Estimates from a network trained on simulations for possibly hypothetical materials.

| crystal | space group | functional | hole effective mass [m0] |
|---|---|---|---|
| Ba3InRhO6 | R-3c | ML-r2SCAN | 5 |